## BaHgPdF6 (space group C2)
ML-PBEsol+U results
static dielectric constant: 8.8

## SiAs (space group C2/m)
ML-r2SCAN and r2SCAN+rVV10 results
static dielectric constant: 10.3

## NbNaS6 (space group Cmcm, No. 63)
ML-r2SCAN results
static dielectric constant: 9.2

## ZnY2Se4 (space group Fm-3)
ML-r2SCAN and r2SCAN+rVV10 results
static dielectric constant: 13.7

## LaI3 (space group P6_3/mcm, No. 193)
ML-r2SCAN+U+rVV10 and HSE06 results
static dielectric constant: 9.2

## V2SrO5 (space group Pmmn, No. 59)
ML-r2SCAN+U and HSE06 results
static dielectric constant: 8.7

## BaNiAgS3 (space group P2_12_12_1, No. 19)
ML-r2SCAN results
static dielectric constant: 16.7

## WMgYNaO6 (space group P2_1, No. 4)
ML-r2SCAN results
static dielectric constant: 16.1

## NbNi3O6 (space group Pna2_1, No. 33)
ML-r2SCAN+U and HSE06 results
static dielectric constant: 18.0

## ThZnCuAgTe4 (space group P2_1, No. 4)
ML-r2SCAN and r2SCAN+rVV10 results
static dielectric constant: 15.1

## AlZn2NaTe4 (space group I-42m, No. 121)
ML-r2SCAN and r2SCAN+rVV10 results
static dielectric constant: 9.5

## Mg5Se4S (space group R3m)
ML-r2SCAN and r2SCAN+rVV10 results
static dielectric constant: 6.6